formula, space group, system, functional, remark, result
intermetallic Pr5Zn3, P63/mcm, -, ML-r²SCAN+rVV10, -, G 16.1 GPa
junction between Cd0.5625Zn0.4375Se and AlP0.3125As0.6875 on a (001) InP substrate, -, -, ML-HSE06 with spin–orbit coupling, this method failed a lab check, valence band offset (first layer relative to the second layer) -0.46 eV
amorphous S56Mg36Ti8 oxynitride with 28% N, -, -, an ML model of a learned potential, -, mass density 3.19 g/cc
zinc gallium titanium oxide ZnGa2TiO6, Imm2, "(010) face, from the bulk band edges", ML-DFT-HSE06, -, ionization energy 8.24 eV
Zr2Ir2BiSb, Pm, -, ML-DFT-r2SCAN, -, ΔEf -0.97 eV per atom
CsSr4Sn3, I41cd, (112) surface, ML-r²SCAN+rVV10, -, ionization energy 2.24 eV
Sr3Mg electrode on a-SiO2, -, -, ML-DFT-r2SCAN, a learned potential made the glass, work of separation W_sep without relaxation 2.97 J/m^2
potassium lanthanum protactinium sulfide K2La2PaS6, C2/m, -, ML-r²SCAN+rVV10, -, predicted E_gap 0.72 eV
Ca6Al5CdGaSnP12, Pnma, temperature: 300, ML-DFT-r2SCAN, -, "κL (avg., isotopically pure, 300 K, r2SCAN-BTE) 2.63 W/(m K)"
amorphous Nb89N11 oxide, -, -, ML-DFT-r2SCAN, a learned potential made the glass, total dielectric constant (electronic + ionic) 24.2
(110) Sr3Ti3Si4Ge surface, P42/n, -, ML-r²SCAN+rVV10, -, vacuum work function 2.58 eV
Li3PSe4, P-43m, -, ML-r²SCAN+rVV10, -, hole effective mass 1.41 m_0
calcium zirconium sulfide Ca6ZrS8, Fm-3m, (211) face, ML-r²SCAN+rVV10, -, ionization energy 4.80 eV
Pd(110)/monolayer SnO junction, -, -, ML-r²SCAN+rVV10 with HSE06 band edges, this method failed a lab check, n-SBH 2.19 eV
amorphous SiAlZrOx (Si:Al:Zr = 60:28:12), -, -, ML-r²SCAN+rVV10, a learned potential made the glass, ΔE_form -3.08 eV per atom
LaInO3(100)/Fe(110) interface, -, -, ML-r²SCAN+rVV10 with HSE06 band edges, -, n-SBH 1.01 eV
YTmGe2As2O12, I-42m, "neutral oxygen-site vacancy (VO), O-rich", ML-DFT-r2SCAN, -, formation enthalpy 2.96 eV
sodium copper sulfide Na2Cu4S3, C2/m, "magnesium-for-sodium substitution (MgNa), Δμ at the growth limit of lowest defect ΔHf", ML-r²SCAN with HSE06 band edges, further charges may be stable, defect formation energy E^f for a mid-gap Fermi level 1.25 eV
amorphous Si68Y23Al9 oxynitride with 18% N, -, -, ML-r²SCAN with HSE06's shift, a learned potential made the glass; this method failed a lab check, predicted Tauc gap 5.42 eV
"amorphous Ge–Si–As–Se (9 at.% Ge, 9 at.% Si, 21 at.% As and 61 at.% Se)", -, -, ML-DFT-HSE06, a learned potential made the glass, predicted bandgap without tail states 2.41 eV
ZnInAlSe4, P21/m, -, ML-r²SCAN+rVV10, -, K0 39.2 GPa
amorphous Te–Se (23 at.% Te and 77 at.% Se), -, -, ML-r²SCAN with HSE06's shift, a learned potential made the glass; this method failed a lab check, predicted Tauc gap 1.03 eV
Na2CuNbS4, P-42m, "S and Na on each other's sites, charge: 0", ML-r²SCAN+rVV10, -, ΔE for site exchange of a nearby atom pair 3.04 eV
(100) barium sulphide surface, Fm-3m, from the bulk band edges, ML-DFT-HSE06, -, ionization energy 4.94 eV
(211) intermetallic CaY2 surface, I4/mmm, -, ML-DFT-r2SCAN, -, vacuum work function 2.95 eV
amorphous Si63Al25Sc12 oxide, -, -, ML-DFT-r2SCAN, a learned potential made the glass, energy of formation per atom -3.04 eV per atom
amorphous La53Ta25Si22 oxide, -, -, ML-DFT-HSE06, a learned potential made the glass, predicted band gap Eg including band-tail states 5.27 eV
trinickel silicide, P21/m, -, ML-DFT-r2SCAN, -, plasma energy 4.11 eV
Sr3(PO4)2, Cmce, interstitial O, ML-r²SCAN with HSE06 band edges, further charges may be stable, trap level Et − Ev (+/0) 1.09 eV
zinc blende-structured SiC(110)/Pd(001) interface, -, -, ML-r²SCAN+rVV10 with HSE06 band edges, -, n-SBH 0.94 eV
YRh5/β-Ga2O3(100) stack, -, -, ML-r²SCAN with HSE06 band edges, this method failed a lab check, n-SBH 0.33 eV
amorphous HfLuZrOx (Hf:Lu:Zr = 74:15:11), -, -, ML-r²SCAN with HSE06's shift, a learned potential made the glass; this method failed a lab check, predicted Tauc gap 5.39 eV